Provenance: each value below was estimated by a machine-learned model emulating the named method, and none was calculated or measured. Some random noise has been added.

The interface segregation energy (lowest-energy interface site minus semiconductor bulk site) for the ScSb/Ge(001) heterointerface hosting a single Pd interstitial (remark: an idealized interface), according to ML-r2SCAN, is -1.9 eV.
For reference, the ML-r2SCAN minimum segregation energy (interface minus semiconductor interior, at the most favourable site) for interstitial Ni in the interfacial region of Be/SiGe(001) (remark: an idealized interface) is -2.1 eV.
As for an interface between V3Pt (relaxed from COD 1538794) and Ge(110) containing Si substituting for Ge (remark: an idealized interface), the segregation energy (negative when the best interface site is more stable than a site inside the semiconductor) with ML-r2SCAN comes out at about 0.0 eV.
ML-r2SCAN minimum segregation energy (interface minus semiconductor interior, at the most favourable site) for the C interstitial at the interface that SiGe(001) forms with Nb5Si3 (remark: an idealized interface): about -2.2 eV.
